Rough figures, taken from calculations and perturbed at random.

In approximate HSE06 with spin–orbit coupling, the CBO (In0.375Al0.625As relative to In0.6875Al0.3125P) associated with the junction between Al0.3125In0.6875P and Al0.625In0.375As, (001) orientation, at the in-plane lattice constant of InP is about -0.14 eV.
As for the F-N pair (F_O–N_i) in m-HfO2 (remark: F_O–N_i(-2) can rearrange into a lower defect; F_O–N_i can rearrange into a lower defect), the metastable (-1/-2) level relative to the valence band maximum with approximate r2SCAN comes out at about 1.7 eV.
Here the CBO (In0.5Ga0.5P relative to GaAs) for the junction between the In0.5Ga0.5P layer and the underlying (001)-oriented GaAs is given by approximate r2SCAN as 0.05 eV.
System: substitutional Se on Ge or Si sites at the Si0.5Ge0.5/Ge(001) interface (1.55×10¹⁴/cm²) (remark: the alloy is an ordered stand-in); functional: approximate r2SCAN; interfacial segregation energy relative to bulk Si0.5Ge0.5: about 0.1 eV.
We report the approximate HSE06 interfacial segregation energy relative to bulk GaAs for the In0.25Ga0.75As/GaAs(001) heterojunction with an interfacial Sb_As defect (1.56×10¹⁴/cm²) as about 0.0 eV.
This section concerns Br migration by the interstitial mechanism in BAs (F-43m, zinc-blende, charge -1), whose 3D migration barrier in approximate HSE06 is 0.98 eV.
The change in the band discontinuities ΔE_v and ΔE_c (Al0.25Ga0.75As minus GaAs) for interstitial Cl at the Al0.25Ga0.75As/GaAs(001) interface (1.56×10¹⁴/cm²), according to approximate HSE06, is 0.04 eV.
The entry for the Ni host with B solute at T = 500 K records the approximate r2SCAN segregation energy at the most favorable site as about -2.14 eV.
